Estimates from a network trained on simulations (not calculations).

Task: estimate the ML-r2SCAN result for a-Ge9Sb5Te55Se31 (remark: a learned potential made the glass).
Answer: static relative permittivity 25.0

Task: estimate the ML-r2SCAN result for amorphous Zn58In31Sn11 oxide (remark: a learned potential made the glass).
Answer: static relative permittivity 14.5

Q: What does ML-r2SCAN give for amorphous Y77Si23 oxide (remark: a learned potential made the glass)?
A: The static relative permittivity is 15.3.

Q: What does ML-r2SCAN give for a-Hf0.44Si0.31Al0.25O1.659N0.144 (remark: a learned potential made the glass)?
A: The static relative permittivity is 11.3.